ML-DFT (r2SCAN) gives C$_3$Li$_2$Sr in No. 139 a predicted min. direct gap of 1.4 eV.
ML-hybrid DFT (HSE06) gives Be$_2$FeGa$_2$Ge$_2$O$_{10}$ in No. 14 a predicted min. direct gap of 2.8 eV.